Output of a DFT surrogate for materials that may not exist:

orthorhombic SnHgBaTe4(010) surface (space group Fdd2, orthorhombic) was studied in ML-r²SCAN+rVV10, where its IP equals 5.35 eV.